{"formula": "cubic ZnS(110)/PbO(100) heterojunction", "xc": "ML-r2SCAN+rVV10 with HSE06 band edges", "valence offset (film less substrate) [eV]": -1.06}
{"formula": "MgV2O6(201)/4H SiC(0001)B heterojunction, fit 2", "xc": "ML-r2SCAN+rVV10 with HSE06 band edges", "valence offset (film less substrate) [eV]": -2.13}